Values estimated by a neural network for known or invented materials (not simulated directly):

NbSi (Cmcm) / ML-r2SCAN, quasi-harmonic to first order / r²SCAN orientation-averaged coefficient of linear thermal expansion at 300 K 7 10⁻⁶/K
FeAg (P-42m) / ML-r2SCAN, quasi-harmonic to first order / r²SCAN orientation-averaged coefficient of linear thermal expansion at 300 K 18 10⁻⁶/K
SrTlAl3O7 (Cmm2) / ML-r2SCAN, quasi-harmonic to first order / r²SCAN orientation-averaged coefficient of linear thermal expansion at 300 K 6 10⁻⁶/K
Cu4AgIn (F-43m) / ML-r2SCAN, quasi-harmonic to first order / r²SCAN orientation-averaged coefficient of linear thermal expansion at 300 K 19 10⁻⁶/K
MnTiSi2 (P21) / ML-r2SCAN, quasi-harmonic to first order / r²SCAN orientation-averaged coefficient of linear thermal expansion at 300 K 9 10⁻⁶/K
InCrNbO7 (Pca2_1) / ML-r²SCAN / average linear thermal expansion coefficient at 300 K 9 10⁻⁶/K
CoPt5AlGe (P4/mmm) / ML-r2SCAN, quasi-harmonic to first order / r²SCAN orientation-averaged coefficient of linear thermal expansion at 300 K 10 10⁻⁶/K
Gd8HoSc7Te24 (Pnma) / ML-r2SCAN, quasi-harmonic to first order / r²SCAN orientation-averaged coefficient of linear thermal expansion at 300 K 12 10⁻⁶/K
HfAu (Pm-3m) / ML-r2SCAN, quasi-harmonic to first order / r²SCAN orientation-averaged coefficient of linear thermal expansion at 300 K 11 10⁻⁶/K
HfMnZn4Fe3 (P-1) / ML-r2SCAN, quasi-harmonic to first order / r²SCAN orientation-averaged coefficient of linear thermal expansion at 300 K 14 10⁻⁶/K
Cr3SrB4 (Pmmm) / ML-r²SCAN / average linear thermal expansion coefficient at 300 K 8 10⁻⁶/K
La2ZrTaAsO10 (P2_1) / ML-r2SCAN, quasi-harmonic to first order / r²SCAN orientation-averaged coefficient of linear thermal expansion at 300 K 6 10⁻⁶/K
Ca2SnO4 (P-62m) / ML-r²SCAN / average linear thermal expansion coefficient at 300 K 11 10⁻⁶/K
Lu3Si4 (Cmcm) / ML-r2SCAN, quasi-harmonic to first order / r²SCAN orientation-averaged coefficient of linear thermal expansion at 300 K 11 10⁻⁶/K
Te3Th2Si4 (P21/c) / ML-r2SCAN, quasi-harmonic to first order / r²SCAN orientation-averaged coefficient of linear thermal expansion at 300 K 12 10⁻⁶/K
V6SnO17 (P3_121) / ML-r²SCAN / average linear thermal expansion coefficient at 300 K 10 10⁻⁶/K